Rough figures, taken from calculations and perturbed at random.

For reference, the approximate r2SCAN segregation energy (from the interior of Ge) for C substituting for Ge or Si at the Ge/Si(111) heterointerface (impurity sheet density 0.65×10¹⁴ cm⁻²) is about -0.24 eV.
Based on approximate r2SCAN, the segregation energy (from the interior of Si0.75Ge0.25) for interstitial oxygen at the interface of Si₀.₇₅Ge₀.₂₅ grown on (001)-oriented silicon (impurity sheet density 1.69×10¹⁴ cm⁻²) (remark: the alloy is an ordered stand-in; a nearly equal site gives another shift) is estimated at 0.06 eV.
This section concerns sulfur occupying Ge or Si lattice sites at the interface of Si₀.₅Ge₀.₅ on (001)-oriented silicon (impurity sheet density 1.69×10¹⁴ cm⁻²) (remark: the alloy is an ordered stand-in), whose segregation energy (from the interior of Si) in approximate HSE06 is -0.04 eV.
The table lists the approximate r2SCAN segregation energy (from the interior of In0.5Al0.5As) for the Sn-on-Al or Sn-on-In substitutional defect at the interface of In₀.₅Al₀.₅As on (001) InP (impurity sheet density 1.43×10¹⁴ cm⁻²) as about -0.10 eV.
The approximate r2SCAN prediction for the segregation energy (from the interior of Al0.25Ga0.75As) of the Cd-on-Al or Cd-on-Ga substitutional defect at the interface of Al₀.₂₅Ga₀.₇₅As on (001) GaAs (impurity sheet density 0.78×10¹⁴ cm⁻²) is about -0.04 eV.
Modelling O as an interstitial at the interface of Si0.5Ge0.5 on Si(110) (0.6×10¹⁴ per cm²) (remark: the alloy is an ordered stand-in) with approximate r2SCAN, one finds that the segregation energy (from the interior of Si) is -0.20 eV.
The approximate HSE06 prediction for the segregation energy (from the interior of Ge) of In in place of Ge or Si at the interface of Si0.5Ge0.5 on Ge(001) (1.55×10¹⁴ per cm²) (remark: the alloy is an ordered stand-in) is 0.03 eV.
Next is the Mg-on-Al or Mg-on-Ga substitutional defect at the interface of AlAs on (001) GaAs (impurity sheet density 0.78×10¹⁴ cm⁻²), where approximate r2SCAN puts the segregation energy (from the interior of GaAs) at about -0.04 eV.
For bismuth occupying Ge or Si lattice sites at the interface of Si₀.₇₅Ge₀.₂₅ on (110)-oriented silicon (impurity sheet density 1.19×10¹⁴ cm⁻²) (remark: the alloy is an ordered stand-in), the segregation energy (from the interior of Si) at the approximate HSE06 level of theory is 0.00 eV.
